Estimates for ideal, clean interfaces

We ran estimated r2SCAN+rVV10 on NiB (010) on top of Cu₂ZnGeTe₄ (100) (remark: this method failed a lab check: work of separation) and found that its work of separation W_sep is 1.25 J/m^2.

When Ga(010) on Y-ended YB2(0001) (aluminium diboride structure) is calculated with estimated r2SCAN+rVV10 (remark: this method has passed no lab check, and failed one on pairs that react), the work of separation W_sep is 2.59 J/m^2.

When Pt₃Sn (111) in contact with SrVO₃ (110) (cubic perovskite structure) is calculated with estimated r2SCAN+rVV10 (remark: this method has passed no lab check, and failed one on pairs that react), the work of separation W_sep is 0.9 J/m^2.

We ran estimated r2SCAN+rVV10 on Pd₇Se₂ (101̄) on top of HfSi (210) and found that its work of separation W_sep is 3.23 J/m^2.

We ran estimated r2SCAN+rVV10 on TiAl (110) on top of BaZnOS (010) (remark: this method failed a lab check: work of separation) and found that its work of separation W_sep is 0.94 J/m^2.

We ran estimated r2SCAN+rVV10 on Rb₂CaH₄ (001) on top of ZnSe₂ (100) and found that its work of separation W_sep is 0.29 J/m^2.

When P-62m TaN(10-11) on C2/c NdNbO4(010) is calculated with estimated r2SCAN+rVV10 (remark: this method failed a lab check: work of separation), the work of separation W_sep is 1.96 J/m^2.

When SrTl (110) on top of Pd₃Sn (111) is calculated with estimated r2SCAN+rVV10, the work of separation W_sep is 2.06 J/m^2.

We ran estimated r2SCAN+rVV10 on Ni₃Sn₄ (001) on top of Ca₃GeO (121) (remark: this method failed a lab check: work of separation) and found that its work of separation W_sep is 1.32 J/m^2.

We ran estimated r2SCAN+rVV10 on Sb (0001) on top of CoSn₂ (100) and found that its work of separation W_sep is 0.58 J/m^2.

We ran estimated r2SCAN+rVV10 on Hf₂S (101̄2) on top of RbDyO₂ (101̄1) (remark: this method failed a lab check: work of separation) and found that its work of separation W_sep is 1.7 J/m^2.

We ran estimated r2SCAN+rVV10 on Fm-3m Ac(111) on I41/amd TiO2(101) (remark: this method failed a lab check: work of separation) and found that its work of separation W_sep is 2.14 J/m^2.

When KI (110) on top of Ba₂NF (011̄2) is calculated with estimated r2SCAN+rVV10, the work of separation W_sep is 0.27 J/m^2.

We ran estimated r2SCAN+rVV10 on GdNbO₄ (110) on top of CsHgF₃ (110) and found that its work of separation W_sep is 1.05 J/m^2.

We ran estimated r2SCAN+rVV10 on CrB (021) on top of SnNb₂O₆ (100) (remark: this method failed a lab check: work of separation) and found that its work of separation W_sep is 1.65 J/m^2.

We ran estimated r2SCAN+rVV10 on Cmcm TiSi2(001) on R-3m RbLuSe2(10-11) (remark: this method failed a lab check: work of separation) and found that its work of separation W_sep is 0.33 J/m^2.

When NbSi₂ (101̄0) on top of IrO₂ (110) is calculated with estimated r2SCAN+rVV10, the work of separation W_sep is 3.79 J/m^2.

When TiIr₃ (110) on top of MgAl₂O₄ (110) is calculated with estimated r2SCAN+rVV10 (remark: this method failed a lab check: work of separation), the work of separation W_sep is 2.15 J/m^2.

We ran estimated r2SCAN+rVV10 on Pnma TiSi(001) on Fd-3m YRh2(110) and found that its work of separation W_sep is 3.68 J/m^2.

When SrTl (100) on top of Hf₂Te (100) is calculated with estimated r2SCAN+rVV10, the work of separation W_sep is 1.34 J/m^2.

We ran estimated r2SCAN+rVV10 on WTe₂ (001) on top of HgPo (100) and found that its work of separation W_sep is 0.33 J/m^2.

When Ru₇B₃ (101̄0) on top of RhF₃ (101̄4) is calculated with estimated r2SCAN+rVV10 (remark: this method failed a lab check: work of separation), the work of separation W_sep is 3.39 J/m^2.

We ran estimated r2SCAN+rVV10 on LaMg₂ (100) on top of SiC (100) (F4̄3m) (remark: this method failed a lab check: work of separation) and found that its work of separation W_sep is 4.08 J/m^2.

When WSe₂ (0001) on top of CaO₂ (001) is calculated with estimated r2SCAN+rVV10, the work of separation W_sep is 0.34 J/m^2.

We ran estimated r2SCAN+rVV10 on ZrW₂ (100) on top of rhombohedral LaAlO₃ (011̄2) (remark: this method failed a lab check: work of separation) and found that its work of separation W_sep is 2.84 J/m^2.

We ran estimated r2SCAN+rVV10 on ScSi (010) on top of Nb₂GaC (0001) and found that its work of separation W_sep is 3.12 J/m^2.

When HfTe₂ (0001) on top of PaAs (100) is calculated with estimated r2SCAN+rVV10, the work of separation W_sep is 0.68 J/m^2.

We ran estimated r2SCAN+rVV10 on Pm-3m SmRh(100) on Pnnm OsAs2(101) (remark: this method failed a lab check: work of separation) and found that its work of separation W_sep is 3.35 J/m^2.

When TiW (100) [bcc (100)] on top of Mn₂Au (103) is calculated with estimated r2SCAN+rVV10, the work of separation W_sep is 3.35 J/m^2.

We ran estimated r2SCAN+rVV10 on Au (111) on top of CuAu₃ (100) and found that its work of separation W_sep is 2.63 J/m^2.

When P63/mmc Hf2S(0001) on I4/mmm Y2BiO2(101) is calculated with estimated r2SCAN+rVV10, the work of separation W_sep is 2.21 J/m^2.

When MoSe₂ (0001) on top of rhombohedral CuAlO₂ (112̄0) is calculated with estimated r2SCAN+rVV10, the work of separation W_sep is 0.5 J/m^2.